Machine-learning estimates, not calculations

| formula | functional | remark | work of separation [J/m²] |
|---|---|---|---|
| K2PtS2(011) with a VRh3(100) overlayer | ML-r2SCAN+rVV10 | this method failed a lab check: work of separation | 1.32 |
| InBi(001) with a V5Si3(100) overlayer | ML-r2SCAN+rVV10 | - | 2.34 |
| Be(0001)/Sr-terminated SrZrO3(101) (orthorhombic perovskite type) | ML-r2SCAN+rVV10 | this method failed a lab check: a work of adhesion's change between two substrates | 0.97 |
| Ti8C5(01-12) with a TiIr3(100) overlayer | ML-r2SCAN+rVV10 | - | 4.84 |
| Nb5N6(10-10) with a HfSi(210) overlayer | ML-r2SCAN+rVV10 | - | 3.32 |
| GaSb(111)A with a c-BN(111)B overlayer | ML-r2SCAN+rVV10 | - | 1.57 |
| Fm-3m PtSn2(111) on P-3m1 MgO2H2(0001) | ML-r2SCAN+rVV10 | this method failed a lab check: work of separation | 0.25 |
| Pnma Ca2GeO4(010) on Pca21 ZrO2(210) | ML-r2SCAN+rVV10 | - | 2.24 |
| trigonal Pr2O3(0001) with an Au2O3(010) overlayer | ML-r2SCAN+rVV10 | - | 2.67 |
| P63/mcm Zr5Si3(10-10) on Fm-3m Na2O(110) | ML-r2SCAN+rVV10 | this method failed a lab check: work of separation | 2.19 |
| I41/amd Zr9S2(001) on Pm-3n Mo3Ga(100) | ML-r2SCAN+rVV10 | - | 4.6 |
| Ia-3 Sc2O3(100) on Cmcm SnSe(010) | ML-r2SCAN+rVV10 | - | 0.78 |
| TiSi(001) with a LaSn3(100) overlayer | ML-r2SCAN+rVV10 | - | 1.88 |
| Ag2BaGeS4(001) with a TaAs(001) overlayer | ML-r2SCAN+rVV10 | this method failed a lab check: work of separation | 2.44 |
| NdRhO3(001) with an Ag(110) overlayer | ML-r2SCAN+rVV10 | this method failed a lab check: work of separation | 1.6 |
| RbBr(100) with an Yb(111) overlayer | ML-r2SCAN+rVV10 | this method failed a lab check: work of separation | 0.28 |